Estimates for ideal, clean interfaces

- ZrSiS(001)/NaYS<sub>2</sub>(10-14) stack: estimated r2SCAN+rVV10 (remark: this method failed a lab check: work of separation) work of separation 0.4 J/m²
- Ir<sub>2</sub>Si(100)/In<sub>2</sub>S<sub>3</sub>(001) stack: estimated r2SCAN+rVV10 (remark: this method failed a lab check: work of separation) work of separation 1.9 J/m²